# Neural-network predictions for possibly hypothetical materials

With ML-r2SCAN+U, we obtain for MnSnGeO$_5$ (P2/c) a hole effective mass m$_h$* of 9 m₀.
With ML-r2SCAN with HSE06 band edges, we obtain for the point defect $\mathrm{Mg_{Cu}}$ in AgCuCdSiS$_4$ (I$\bar{4}$) (remark: further charges may be stable) a transition level ε(+/0) measured from the VBM of 2.1 eV.
Calculations on InSb$_3$O$_6$(PO$_4$)$_2$ (P1) with ML-r2SCAN+rVV10 yield a bulk modulus of 104 GPa.
With ML-r2SCAN with HSE06's shift, we obtain for non-crystalline Ge$_{51}$Te$_{49}$ (remark: a learned potential made the glass; this method failed a lab check) a predicted Tauc band gap of 0.3 eV.
With ML-r2SCAN meta-GGA, we obtain for Ti$_5$Ge$_3$ (P6$_3$cm) a plasma frequency ω$_p$ of 1.9 eV.
With ML-r2SCAN+rVV10, we obtain for non-crystalline 45.5TiO$_2$·19.8La$_2$O$_3$·34.7GeO$_2$ (remark: a learned potential made the glass) an energy of formation ΔE$_f$ of -3.0 eV atom⁻¹.
Calculations on NiSn(BO$_3$)$_2$ (R$\bar{3}$) with ML-r2SCAN meta-GGA yield a shear elastic modulus of 92 GPa.
With ML-r2SCAN meta-GGA, we obtain for the (110) surface of FeCoAgPd2 (P4/mmm) a surface energy σ of 1.6 J/m2.
With ML-r2SCAN meta-GGA, we obtain for Y$_2$RuAl (P4/mmm) a plasma frequency ω$_p$ of 4.5 eV.
With ML-r2SCAN+rVV10, we obtain for a Ni$_2$Si(101) [Pnma]/Bi$_2$Ru$_2$O$_7$(111) [Fd$\bar{3}$m] junction (remark: this method failed a lab check) a work of interfacial separation of 2.4 J/m2.
Calculations on the LaScO$_3$/Ag$_{0.5}$K$_{0.5}$NbO$_3$ interface grown on KTa$_{0.5}$Nb$_{0.5}$O$_3$(001) with an ML model of a dielectric-dependent hybrid+SOC (remark: this method failed a lab check) yield a conduction band offset (K$_{0.5}$Ag$_{0.5}$NbO$_3$ relative to LaScO$_3$) of -3.2 eV.
With ML-r2SCAN+rVV10, we obtain for a BaZrO$_3$(100) [Pm$\bar{3}$m]/ZnSnAs$_2$(100) [I$\bar{4}$2d] junction (remark: this method failed a lab check) a work of interfacial separation of 0.9 J/m2.
Calculations on a SnWO$_4$(010) [Pnna]/GaF$_3$(01$\bar{1}$2) [R$\bar{3}$c] stack with ML-r2SCAN+rVV10 with HSE06 band edges yield a valence band offset (SnWO$_4$ relative to GaF$_3$) of 6.2 eV.
Calculations on Sc12Al2GaO9 (R-3m) with ML-r2SCAN meta-GGA yield a predicted energy gap of 0.0 eV.
With ML-r2SCAN+rVV10 with HSE06 band edges, we obtain for an Y(10$\bar{1}$0) contact to single-layer PbI$_2$ (remark: this method failed a lab check) a φ$_{Bn}$ of 1.2 eV.
Calculations on CaPd$_2$Au (Pmmn) with ML-r2SCAN meta-GGA yield a predicted energy gap of 0.0 eV.
With ML-r2SCAN+rVV10, we obtain for the C49-type TiSi$_2$(111)–TiAl(101) interface (remark: this method failed a lab check) a work of separation (WoS) of 3.2 J/m2.
With ML-r2SCAN meta-GGA, we obtain for Ca$_2$GaPt (P$\bar{3}$m1) a shear elastic modulus of 20 GPa.
Calculations on As$_{3}$InO$_{18}$P$_{3}$Sc (C222$_{1}$) with ML-r2SCAN+rVV10 yield a predicted energy gap of 3.8 eV.
With ML-r2SCAN+rVV10, we obtain for the TiO2-ended BaTiO$_3$(001)–Rh(111) interface (remark: this method failed a lab check) a work of separation (WoS) of 1.9 J/m2.
With ML-r2SCAN meta-GGA, we obtain for La2Ge2O5S2 (P-1) an ε$_s$ of 14.
With an ML model of a learned potential, we obtain for non-crystalline 80.2GeO$_2$·15Y$_2$O$_3$·4.8Al$_2$O$_3$ a mass density ρ$_m$ of 3.9 g/cm³.
Calculations on SrMgCl$_4$ (P2$_1$/c) with ML-r2SCAN meta-GGA yield a hole effective mass m$_h$* of 5 m₀.
Calculations on the (112) face of CaCu$_2$Si$_2$ (I4/mmm) with ML-r2SCAN meta-GGA yield a work function Φ of 4.2 eV.
With ML-HSE06+SOC, we obtain for the AlSb/In$_{0.5}$Al$_{0.5}$As$_{0.625}$Sb$_{0.375}$ interface grown on GaP(001) (remark: this method failed a lab check) a valence band offset (AlSb relative to In$_{0.5}$Al$_{0.5}$As$_{0.625}$Sb$_{0.375}$) of 0.2 eV.
With ML-r2SCAN meta-GGA, we obtain for the a-SiO$_2$/a-HfO$_2$ interface with Pr–P oxide interlayer (cation ratio 75:25) (remark: a learned potential made the glass; this method failed a lab check; the HfO2 is largely crystalline) a ΔV$_{th}$ of -0.52 V.
Calculations on the (21$\bar{3}$0) face of boron phosphate (BPO$_4$) (P3$_1$21) with ML-r2SCAN meta-GGA yield a surface energy σ of 0.9 J/m2.
Calculations on non-crystalline Ta$_{57}$Sr$_{15}$Se$_{19}$S$_9$ with ML-r2SCAN+rVV10 (remark: a learned potential made the glass) yield an energy of formation ΔE$_f$ of -0.5 eV atom⁻¹.
Calculations on the (111) face of FePr$_2$S$_4$ (Fd$\bar{3}$m) (from the bulk band edges) with ML-r2SCAN meta-GGA (remark: 4f levels left out) yield a valence band maximum below the vacuum level of 4.1 eV.
Calculations on K$_2$Pr$_4$O$_7$ (P$\bar{1}$) with ML-r2SCAN meta-GGA yield a hole effective mass m$_h$* of 6 m₀.
With ML-r2SCAN+rVV10, we obtain for non-crystalline 74HfO$_2$·26BaO (remark: a learned potential made the glass) an energy of formation ΔE$_f$ of -3.7 eV atom⁻¹.
With ML-HSE06 hybrid DFT, we obtain for non-crystalline Si$_{40}$Te$_{21}$Se$_6$S$_{33}$ (remark: a learned potential made the glass) a predicted gap without tail states of 2.5 eV.